ML-r²SCAN+rVV10 gives Ba₃Cu₂In₂S₁₀Sb₂ [C2/m, no. 12] a B/G ratio of 1.98.

ML-r²SCAN gives AgHf₂Sn₃Y₃ [P6̄2m, no. 189] a B/G ratio of 1.82.